ML-DFT (r2SCAN) gives the (311) surface of PdZn [P4/mmm] a surface energy of 1.57 J/m2.
ML-r²SCAN with HSE06's shift gives a-S0.45La0.31In0.24 (remark: a learned potential made the glass; this method failed a lab check) a predicted Tauc gap of 2.01 eV.
ML-DFT (r2SCAN) predicts that Na3HTe [P63/mmc] has an energy of formation of -0.77 eV/atom.
ML-r²SCAN+rVV10 predicts that Gd2MoO6 [P42/mnm] has a bulk modulus of 163 GPa.
ML-DFT (r2SCAN) predicts that CsGeSi2 [I41/acd] (temperature: 300) has a mean lattice thermal conductivity with one isotope of each element at 300 K by the Boltzmann equation in r2SCAN of 1.32 W/(m K).
ML-DFT (r2SCAN) gives the largely disordered PbTa–a-HfO2 interface, interfacial oxygen 4.5 nm⁻² (remark: a learned potential made the glass) a unrelaxed work of separation of 2.20 J/m².
an ML model of a learned potential gives amorphous As8Sb6Ge86 a density of 4.98 g/cm³.
ML-hybrid DFT (HSE06) gives Cs2LiNi3RhTe6 [R-3m] a predicted band gap of 1.21 eV.
ML-DFT (r2SCAN) gives CaTeF6 [Fm-3m] a mean electron mass of 1.38 m_e.
ML-DFT (r2SCAN) gives a (101)-oriented Ga2HS2F surface [I-4] (from the bulk band edges) an ionization energy of 7.35 eV.
ML-r²SCAN+rVV10 with HSE06 band edges predicts that a missing lanthanum atom (VLa) in La3AsS6 [Cmc21] (in the growth environment that most promotes this defect) (remark: further charges may be stable) has a formation energy with Fermi level in mid gap of 1.46 eV.
ML-r²SCAN+rVV10 gives the face-centered cubic Ag(100)/hexagonal BN(0001) interface (remark: this method failed a lab check) a work of separation of 0.46 J/m².
ML-r²SCAN+rVV10 gives SrPt2S3 [P41212] (at 300 K) an isotopically pure lattice thermal conductivity of 1.69 W/(m K).
ML-DFT (r2SCAN) predicts that RaSrPrSbO6 [P-1] has a static permittivity of 20.2.
ML-HSE06 on a learned potential's paths gives erbium vacancy migration in tetragonal erbium pyrogermanate (ion charge: 3, path: the easiest) a migration barrier of 2.45 eV.
ML-r²SCAN+rVV10 predicts that PbLa2Se4 [I-42d] has a bulk modulus of 61 GPa.